{"formula": "two-layer AgGe2N2H2S2Cl", "xc": "ML-r²SCAN+rVV10", "remark": "this method failed a lab check", "work of adhesion [J/m^2]": 0.36}